Please note that all values here are machine-learned estimates of the indicated method's results, not actual calculations or measurements. Some random noise has been added.

If you need the pair binding energy (neutral charge states, negative if unbound) for one Ag atom adsorbed on the sheet adjacent to the Ge-on-W substitution in monolayer WS2, ML-predicted HSE06 gives about 1.98 eV.
Result for O occupying one Se site next to interstitial Hf in zinc-blende ZnSe, ML-predicted HSE06 level, neutral binding energy (referenced to the two isolated neutral defects, positive if pairing is favoured): 1.8 eV.
The ML-predicted HSE06 value of the binding energy for the centre in HfO2 (P21/c) resulting from the capture of one Ti atom in an interstitial position by a vacant O site (remark: all defects neutral) is 1.31 eV.
[ML-predicted HSE06] The defect binding energy (pair and separate parts all uncharged, positive means bound) for the centre in Y2O3 resulting from the capture of an extra Ag atom between lattice sites by a single Y vacancy is 7.11 eV.
What does ML-predicted HSE06 give for the binding energy (neutral pair relative to its separate neutral parts, positive if bound) of Nb at an interstitial site and C at a site normally held by Ti side by side in anatase TiO2? about 2.27 eV.
